Estimated by a model fitted to DFT

{"formula": "α-Al2O3", "case": "first-neighbour pair formed by the Hf-on-Al substitution and a single K atom replacing Al", "xc": "ML-HSE06", "remark": "shallow levels aren't counted", "(0/-1) level measured from the valence band maximum [eV]": 1.55}